Estimates from a network trained on simulations for materials that may not exist (not calculations):

## YSc0.25In0.75O3/BaTiO3 on LaYO3(001)
an ML model of a dielectric-dependent hybrid+SOC results
remark: this method failed a lab check
hole barrier from the first layer into the second: -0.39 eV

## β-Al0.75In0.25GaO3/β-Al1.5In0.25Ga0.25O3 on β-Al0.25Ga1.75O3(−201)
an ML model of a dielectric-dependent hybrid+SOC results
remark: this method failed a lab check
hole barrier from the first layer into the second: 0.24 eV